At the ML-r2SCAN+rVV10 level, GaOsBr6 (C2/m) shows an estimated band gap of 0.55 eV.
At the ML-r2SCAN+rVV10 level, Sn4BiSb5 (I4/mmm) shows an estimated band gap of 0.00 eV.
According to ML-DFT-r2SCAN, Ni64Si63As (Pm-3m) has an estimated band gap of 0.00 eV.
According to ML-r2SCAN+rVV10, La8As2O8Se (C2/m) has an estimated band gap of 1.15 eV.
According to ML-r2SCAN+rVV10, BaLaSe4 (C2/m) has an estimated band gap of 0.04 eV.
According to ML-DFT-r2SCAN, HfFe4Ge2 (Pnnm) has an estimated band gap of 0.00 eV.
According to ML-r2SCAN+U, Os7MoSi16O48 (C2) has an estimated band gap of 0.48 eV.
According to ML-DFT-r2SCAN, Ca3Mg3In (P-6m2) has an estimated band gap of 0.00 eV.
At the ML-DFT-r2SCAN level, CaPd4GaHf2 (R-3m) shows an estimated band gap of 0.00 eV.
At the ML-r2SCANh level, Ge4Si4B9As8P9 (P3m1) shows an estimated band gap of 1.24 eV.
At the ML-r2SCAN+rVV10 level, LaPt5 (P-4) shows an estimated band gap of 0.00 eV.
At the ML-DFT-r2SCAN level, La2SmEr3O9 (P3c1) (remark: 4f levels left out) shows an estimated band gap of 4.48 eV.
At the ML-DFT-r2SCAN level, MnNi4Al (Cmmm) shows an estimated band gap of 0.00 eV.
According to ML-DFT-r2SCAN, MgSr2Au (R-3m) has an estimated band gap of 0.00 eV.
At the ML-DFT-r2SCAN level, Sr10W4O3 (I4/mmm) shows an estimated band gap of 0.00 eV.
At the ML-DFT-r2SCAN level, Sc2Ni3Ge4 (Cmce) shows an estimated band gap of 0.00 eV.